{"formula": "Ce2SnBiSb3Pb", "sg": "Cc", "xc": "ML-r2SCAN+rVV10", "interband ε2 at 1.5 eV": 27.0}
{"formula": "NaInSe2", "sg": "R-3m", "xc": "ML-r2SCAN", "electronic zero-frequency reflectivity R(0)": 0.188}
{"formula": "Zn2N", "sg": "C2/m", "xc": "ML-r2SCAN", "reflectance (λ = 633 nm) [%]": 34.6}
{"formula": "HfTh2", "sg": "Fm-3m", "xc": "ML-r2SCAN", "phonon free energy Fph(50 K) [meV per atom]": 13.4}